orthorhombic Cu₂GeTe₃ (101)/cubic Si (110) interface, coincidence cell 2 by ML-r²SCAN+rVV10 (remark: this method failed a lab check) => work of separation 1.62 J/m²
amorphous Ge₀.₇₇Y₀.₂₃O₁.₅₆₅N₀.₂₁₃ by an ML model of a learned potential => density 4.11 g/cm³
(101) Ba₄Ga₅Co₃Ni₆Au₂ surface (space group #82) by ML-r²SCAN => surface energy 0.87 J/m²
cesium calcium arsenide (Cs₂Ca₃As₄) (space group #14) by ML-r²SCAN+rVV10 => estimated band gap 0.92 eV
Ir (111) on a Nb₂C (011̄2) substrate by ML-r²SCAN+rVV10 (remark: this method failed a lab check) => work of separation 4.49 J/m²
CuTi8Sn15O32 (space group Cm) by ML-r²SCANh => energy of formation -2.13 eV per atom
manganese platinum oxide (Mn₂Pt₂O₇) (space group #227) by ML-r²SCAN+U => bulk modulus 191 GPa
In0.4375Ga0.5625As/In0.125Al0.875P on Zn0.3125Cd0.6875Se(001) by ML-HSE06 + SOC (remark: this method failed a lab check) => electron barrier from the first layer into the second 0.39 eV
Ba₂Mg₁₅Sn₂ intermetallic (space group #166) by ML-r²SCAN => bulk modulus 35.7 GPa
Pt (001) on a NiSi₂ (110) substrate by ML-r²SCAN+rVV10 (remark: this method failed a lab check) => work of separation 4.61 J/m²
palladium telluride (PdTe) (space group #194), (101̄4)-oriented surface by ML-r²SCAN => work function 4.86 eV
ScMoC2 (space group R-3m) by ML-r²SCAN => shear modulus 176 GPa
Be₈SiC₅ (space group #119), Ga_C by ML-r²SCAN with HSE06 band edges (remark: further charges may be stable) => transition level above valence band (0/-1) 1.10 eV
NaTiGe₃S₁₆ (space group #125) by ML-r²SCAN+rVV10 => mean lattice thermal conductivity with one isotope of each element at 300 K by the Boltzmann equation in r2SCAN 0.84 W/(m K)
(101̄0) La₆SbO₁₂ surface (space group #148) by ML-r²SCAN => surface energy 0.88 J/m²
amorphous Pd₅₇Ga₁₁Se₂₄S₈ (at.%) by an ML model of a learned potential => density 4.73 g/cm³